Machine-learning estimates for materials that may not exist (not first-principles results)

crystal, functional, electron barrier [eV]
K-ended cubic perovskite-structured KMgF3(001)–Ag(001) interface, ML-r2SCAN+rVV10 with HSE06 band edges, 5.3
Sb(0001) on Ca-ended CaTiO3(010) (orthorhombic perovskite structure), ML-r2SCAN+rVV10 with HSE06 band edges, 2.4
fluorite-structured BaF2(111)–Cu(001) interface, ML-r2SCAN+rVV10 with HSE06 band edges, 3.3
spinel-structured ZnGa2O4(001)–Ag(111) interface, ML-r2SCAN+rVV10 with HSE06 band edges, 1.2